Neural-network predictions for real and hypothetical materials:

We ran ML-r2SCAN+rVV10 on amorphous Pb15Te59S26 (remark: a learned potential made the glass) and found that its Young's modulus E is 20 GPa. When a-Nb0.61Sr0.39Ox is calculated with ML-r2SCAN+rVV10 (remark: a learned potential made the glass), the Young's modulus E is 60 GPa. We ran ML-r2SCAN+rVV10 on amorphous Pb69Ba14Ga14Sr3 oxynitride with 12% N (remark: a learned potential made the glass) and found that its Young's modulus E is 33 GPa. When amorphous silicon aluminum oxynitride (Si0.59Al0.41O1.396N0.266) is calculated with ML-r2SCAN+rVV10 (remark: a learned potential made the glass), the Young's modulus E is 117 GPa. When a-As0.45Sr0.31Se0.17Te0.07 is calculated with ML-r2SCAN+rVV10 (remark: a learned potential made the glass), the Young's modulus E is 31 GPa. When amorphous gallium-tellurium-selenium (10 at.% Ga, 80 at.% Te and 10 at.% Se) is calculated with ML-r2SCAN+rVV10 (remark: a learned potential made the glass), the Young's modulus E is 20 GPa. We ran ML-r2SCAN+rVV10 on amorphous silicon lanthanum oxynitride (Si0.96La0.04O0.523N0.971) (remark: a learned potential made the glass) and found that its Young's modulus E is 186 GPa. We ran ML-r2SCAN+rVV10 on a-B0.41Si0.33Li0.26Ox (remark: a learned potential made the glass) and found that its Young's modulus E is 51 GPa. We ran ML-r2SCAN+rVV10 on a-Ta0.59Lu0.41Ox (remark: a learned potential made the glass) and found that its Young's modulus E is 102 GPa. When amorphous Fe0.61B0.17Si0.13Ti0.09 alloy is calculated with ML-r²SCAN (remark: a learned potential made the glass; the modulus is about 15% above a fully relaxed glass's), the Young's modulus E is 171 GPa. When amorphous Ga33Si19Al17Ti31 is calculated with ML-r²SCAN (remark: a learned potential made the glass; the modulus is about 15% above a fully relaxed glass's), the Young's modulus E is 126 GPa. We ran ML-r2SCAN+rVV10 on amorphous In59Si25As16 oxide (remark: a learned potential made the glass) and found that its Young's modulus E is 87 GPa.